Machine-learning estimates, not calculations

Pm-3m ScAl3(110) on R-3m Ba3As2O8(0001) / ML-estimated r²SCAN+rVV10 (remark: this method failed a lab check: work of separation) / work of separation: 0.7 J/m²
ThIr5(11-21) [P6/mmm]/Pt2Si(100) [I4/mmm] / ML-estimated r²SCAN+rVV10 / work of separation: 3.8 J/m²
KErTe2(10-11) [R-3m]/AlO2H(100) [Pnma] / ML-estimated r²SCAN+rVV10 / work of separation: 0.3 J/m²
Cu2CdGeTe4(001) [I-42m]/Ca4As2O(001) [I4/mmm] / ML-estimated r²SCAN+rVV10 / work of separation: 0.8 J/m²
P4/mbm Hf3Si2(100) on F-43m SiGe(110) / ML-estimated r²SCAN+rVV10 (remark: this method failed a lab check: work of separation) / work of separation: 3.1 J/m²
Sc(0001) in contact with WB(112) (α-MoB structure) / ML-estimated r²SCAN+rVV10 (remark: this method has passed no lab check, and failed one on pairs that react) / work of separation: 4.1 J/m²
TiAl(101) [P4/mmm]/TiSb2(112) [I4/mcm] / ML-estimated r²SCAN+rVV10 / work of separation: 2.5 J/m²
Nb3Se4(10-10) [P63/m]/SmRh(110) [Pm-3m] / ML-estimated r²SCAN+rVV10 / work of separation: 2 J/m²
Pm-3n Nb3Sn(111) on I4/mmm NbPd3(101) / ML-estimated r²SCAN+rVV10 / work of separation: 4.4 J/m²
SrMg(110) [Pm-3m]/V2GaC(10-10) [P63/mmc] / ML-estimated r²SCAN+rVV10 / work of separation: 1.6 J/m²
Nb2GaC(0001) [P63/mmc]/CsPbBr3(010) [Pnma] / ML-estimated r²SCAN+rVV10 (remark: this method failed a lab check: work of separation) / work of separation: 1.8 J/m²
NiSi2(111) [Fm-3m]/CoSi2(110) [Fm-3m] / ML-estimated r²SCAN+rVV10 / work of separation: 2.5 J/m²
W(111) [Im-3m]/Ta5N6(0001) [P63/mcm] / ML-estimated r²SCAN+rVV10 / work of separation: 3.6 J/m²
Ti3Al(10-10) [P63/mmc]/Tl(10-11) [P63/mmc] / ML-estimated r²SCAN+rVV10 / work of separation: 2 J/m²
LaRu2(111) [Fd-3m]/PbO(100) [Pbcm] / ML-estimated r²SCAN+rVV10 (remark: this method failed a lab check: work of separation) / work of separation: 1 J/m²
Pnma HfSi(001) on Fm-3m RbCl(100) / ML-estimated r²SCAN+rVV10 (remark: this method failed a lab check: work of separation) / work of separation: 0.5 J/m²
Hf(0001) [P63/mmc]/Ti3B4(001) [Immm] / ML-estimated r²SCAN+rVV10 / work of separation: 3.5 J/m²
Cr(110) in contact with LaGaO3(100) (orthorhombic perovskite structure) / ML-estimated r²SCAN+rVV10 (remark: this method failed a lab check: a work of adhesion's change between two substrates) / work of separation: 2.5 J/m²
TaSe3(001) [P21/m]/YPt3(110) [Pm-3m] / ML-estimated r²SCAN+rVV10 / work of separation: 2.1 J/m²
BN(0001) [P63/mmc]/ZnTiO3(0001) [R-3] / ML-estimated r²SCAN+rVV10 / work of separation: 0.5 J/m²
Na(100) [Im-3m]/Mo5Si3(100) [I4/mcm] / ML-estimated r²SCAN+rVV10 / work of separation: 1.5 J/m²
P4/mmm FeNi(101) on P63mc ZnS(0001)A / ML-estimated r²SCAN+rVV10 (remark: this method failed a lab check: work of separation) / work of separation: 1.5 J/m²
Ce(111) in contact with ZrO2(001) (baddeleyite structure) / ML-estimated r²SCAN+rVV10 (remark: this method failed a lab check: a work of adhesion's change between two substrates) / work of separation: 2.1 J/m²
Pt3Ge(211) [I4/mcm]/TiIr3(110) [Pm-3m] / ML-estimated r²SCAN+rVV10 / work of separation: 4.7 J/m²